- La4GeTe3 [Cmmm], (021) surface: ML-r²SCAN surface energy 0.60 J/m2